Machine-learning estimates, not calculations

crystal	method	remark	interfacial work of separation [J m⁻²]
orthorhombic NbB(010) deposited on rhombohedral Ga2O3(10-11)	surrogate r2SCAN+rVV10	this method failed a lab check: work of separation	3.07
monoclinic MoTe2(001) deposited on hexagonal SrAgP(10-10)	surrogate r2SCAN+rVV10	this method failed a lab check: work of separation	0.46
Pnma BaI2(100) on Pbcn Rh2O3(100)	surrogate r2SCAN+rVV10	-	0.87
Sc(0001)–HfO2(101) (tetragonal zirconia structure) interface	surrogate r2SCAN+rVV10	this method failed a lab check: a work of adhesion's change between two substrates	2.15
cubic ScRh3(110) deposited on trigonal Ag2BaS2(0001)	surrogate r2SCAN+rVV10	this method failed a lab check: work of separation	2.09
orthorhombic ZrTe5(010) deposited on hexagonal NbGe2(10-11)	surrogate r2SCAN+rVV10	-	1.01
cubic Ni3Ge(100) deposited on cubic V(110)	surrogate r2SCAN+rVV10	-	6.18
rhombohedral Y2C(0001) deposited on rhombohedral Ba3V2O8(0001)	surrogate r2SCAN+rVV10	this method failed a lab check: work of separation	0.6
CuZn(110)–LaGaO3(100) (orthorhombic perovskite structure) interface	surrogate r2SCAN+rVV10	this method failed a lab check: a work of adhesion's change between two substrates	1.11
Pnnm Pd2B(101) on Fm-3m K2Se(110)	surrogate r2SCAN+rVV10	this method failed a lab check: work of separation	0.94
Fm-3m SrO(100) on Pm-3m KMgH3(100)	surrogate r2SCAN+rVV10	-	0.24
Pm-3m HoHg(110) on Pmc21 AlInN2(100) [wurtzite (11-20)]	surrogate r2SCAN+rVV10	this method failed a lab check: work of separation	2.43
orthorhombic Li2PdO2(001) deposited on hexagonal Si3N4(10-10)	surrogate r2SCAN+rVV10	-	2.9
monoclinic LaNbO4(010) deposited on trigonal Ho2O2Se(01-11)	surrogate r2SCAN+rVV10	-	0.97
cubic V(110) deposited on hexagonal GaN(10-10)	surrogate r2SCAN+rVV10	this method failed a lab check: work of separation	3.41
cubic LuS(100) deposited on cubic Rh(100)	surrogate r2SCAN+rVV10	-	3.46
Pnma BaCeO3(010) on F-43m AlSb(110)	surrogate r2SCAN+rVV10	-	0.9
Pm-3m LaPd3(110) on Pm-3m CsAu(110)	surrogate r2SCAN+rVV10	this method failed a lab check: work of separation	1.51
hexagonal Be(0001) deposited on hexagonal Ti(10-11)	surrogate r2SCAN+rVV10	-	3.97
cubic TiW(110) [bcc (110)] deposited on hexagonal WC(10-10)	surrogate r2SCAN+rVV10	-	6.08
cubic Au(111) deposited on tetragonal RuO2(100)	surrogate r2SCAN+rVV10	-	1.03
orthorhombic CaTiO3(010) deposited on cubic Cu3NbS4(100)	surrogate r2SCAN+rVV10	-	1.03
HfO2(110) (Pca21) deposited on tetragonal Sr4P2O(001)	surrogate r2SCAN+rVV10	-	2
Pbam Y4C5(110) on Pmmn TaNi3(001)	surrogate r2SCAN+rVV10	-	2.97